Rough figures, taken from calculations and perturbed at random.

Modelling the β-(Al₀.₁₂₅Ga₀.₈₇₅)₂O₃–β-AlIn₀.₅Ga₀.₅O₃ heterointerface grown on β-Ga₂O₃(−201) with approximate dielectric-dependent hybrid+SOC, one finds that the electron barrier from the first layer into the second is 0.3 eV.
Here the migration barrier (within the (0 0 1) plane) for interstitial F diffusion in aluminum(III) oxide (#167, corundum, q=+1) (remark: At the highest saddle the closed shell isn't the lowest electronic state) is given by approximate r²SCAN as 2.15 eV.
We consider TaB₂ on a H-terminated diamond(001) substrate (remark: this method failed its lab check), for which the approximate r2SCAN with HSE06 band edges electron barrier is about 5.0 eV.
Within approximate r²SCAN, the segregation energy at the deepest site for Rh alloyed with Ca (T = 800 K) comes to -1.62 eV.
The entry for the Li interstitial at the interface between Si₀.₅Ge₀.₅ and the Si(110) substrate (incorporated dose: 1.19x10^14 at/cm2) (remark: the alloy is an ordered stand-in) records the approximate HSE segregation energy (from the interior of Si) as 0.0 eV.
For the transition level above valence band (+1/0) for Al on Sn's site next to In on Sn's site in rutile SnO2 (P42/mnm) (remark: the host may rearrange around Al_Sn–In_Sn(+1)), the approximate PBE0 value is about 0.7 eV.
[approximate HSE] The migration barrier (in all three dimensions) for interstitial W diffusion in scandium sesquioxide (#206, bixbyite, q=+2, unpaired electrons: 2) is about 2.58 eV.
At the approximate HSE06+SOC level, the hole barrier from the first layer into the second for GaSb/InAs0.9375Sb0.0625 on InAs(001) is about 0.75 eV.
Approximate HSE metastable transition level below conduction band (-1/-2) for Cl on O's site next to a vacancy of Zr in monoclinic ZrO2 (P21/c) (remark: Cl_O–v_Zr can rearrange into a lower defect): 2.37 eV.
Estimated binding energy (positive if they attract) (C_O(+2) + Ta_Hf(+1) → C_O–Ta_Hf(+3)) for a nearest-neighbor Ta_Hf–C_O pair in monoclinic hafnium(IV) oxide (#14) (approximate HSE): about 0.10 eV.
The top of the highest hop in which the guest moves that approximate r²SCAN assigns to Zn migration by the vacancy mechanism in GaAs (F-43m, zinc-blende, on Ga's site, paired with a vacancy of Ga, charge -4) (remark: The guest and the vacancy have formal charges of one sign, so they may repel, and be kept together only by the definition) is 1.5 eV.
For Y on Ca's site next to interstitial H in CaF2 (Fm-3m), the approximate HSE binding energy (positive if they attract) (between neutral defects) is about 4.2 eV.
